ML-r2SCAN and r2SCAN+rVV10 gives Bi2Sr3S6 [R-3m, no. 166] a static k value of 30.5.